Surrogate-model predictions

compound; system; method; binding energy for H_i(+1) + Ni_i(0) → H_i–Ni_i(+1) [eV]
monoclinic HfO2; complex of an interstitial H atom and a single Ni interstitial at nearest-neighbour separation; ML-estimated HSE06; 0.34